# Predictions of a model fitted to DFT (not first-principles results)

Immm Sr2PdO3(001) on I-42d ZnGeAs2(001) by ML-r²SCAN+rVV10 with HSE06 band edges -> valence band discontinuity ΔE$_v$ (positive if higher in Sr$_2$PdO$_3$) -1.35 eV
c-BN(110) on top of tin dioxide (101), lattice match 2 by ML-r²SCAN+rVV10 with HSE06 band edges -> valence band discontinuity ΔE$_v$ (positive if higher in BN) 1.24 eV
strontium bismuth tantalate (100) on top of cadmium telluride (110) by ML-r²SCAN+rVV10 with HSE06 band edges -> valence band discontinuity ΔE$_v$ (positive if higher in SrBi$_2$Ta$_2$O$_9$) -2.48 eV
P4/nmm WO3(001) on Fd-3m Ge(111) by ML-r²SCAN+rVV10 with HSE06 band edges -> valence band discontinuity ΔE$_v$ (positive if higher in WO$_3$) -2.28 eV
SrN$_2$O$_6$(100) on top of tantalum pentoxide (111) by ML-r²SCAN+rVV10 with HSE06 band edges -> valence band discontinuity ΔE$_v$ (positive if higher in SrN$_2$O$_6$) -1.26 eV
yttrium oxide (110) on top of lanthanum ferrite (100) by ML-r²SCAN+rVV10 with HSE06 band edges -> valence band discontinuity ΔE$_v$ (positive if higher in Y$_2$O$_3$) -0.56 eV
Sr$_3$Sn$_2$O$_7$(100) on top of ferroelectric orthorhombic hafnium oxide (100) by ML-r²SCAN+rVV10 with HSE06 band edges -> valence band discontinuity ΔE$_v$ (positive if higher in Sr$_3$Sn$_2$O$_7$) 0.24 eV
strontium pyroniobate (010) on top of antimony trisulfide (100) by ML-r²SCAN+rVV10 with HSE06 band edges -> valence band discontinuity ΔE$_v$ (positive if higher in Sr$_2$Nb$_2$O$_7$) -1.98 eV
Ca$_2$PI(0001) on top of potassium telluride (110), lattice match 2 by ML-r²SCAN+rVV10 with HSE06 band edges -> valence band discontinuity ΔE$_v$ (positive if higher in Ca$_2$PI) -0.37 eV
F-43m AlP(100) on Pmn21 Ag3PS4(110) by ML-r²SCAN+rVV10 with HSE06 band edges -> valence band discontinuity ΔE$_v$ (positive if higher in AlP) 0.24 eV
potassium zinc fluoride (110) on top of yttrium scandate (001) by ML-r²SCAN+rVV10 with HSE06 band edges -> valence band discontinuity ΔE$_v$ (positive if higher in KZnF$_3$) -2.09 eV
Cu$_3$VS$_4$(110) on top of indium monosulfide (010) by ML-r²SCAN+rVV10 with HSE06 band edges -> valence band discontinuity ΔE$_v$ (positive if higher in Cu$_3$VS$_4$) 0.53 eV